ML-r2SCAN gives Mg2TiO4 (P4122) (at 300 K) a lattice thermal conductivity κ_pure of isotopically pure material of 13 W/mK. ML-r2SCAN predicts that monoclinic Mg8In12Ag2Sn9Pd4(001) (Pm) has a surface formation energy of 0.6 J m⁻². ML-r2SCAN gives the (10-14) surface of TeNb2C2O2 (R-3m) an E_vac − EF of 4.7 eV. ML-r2SCAN predicts that Y2Nb9Ir2Se16 (I4/mmm) has a formation enthalpy of -1.1 eV/atom. ML-r²SCAN+U gives monoclinic NiV2O6 (nickel vanadium oxide) (C2/c) a bulk modulus of 66 GPa. ML-r2SCAN gives monoclinic GeO2(20-3) (C2/m) a surface formation energy of 1.0 J m⁻². ML-r2SCAN predicts that Ti2Ni2GaBi (I-42d) has a predicted bandgap of 0.6 eV. ML-HSE06 gives the (110) facet of orthorhombic Rh2O3 (rhodium oxide) (Fdd2) (from the bulk band edges) an ionisation energy of 6.6 eV.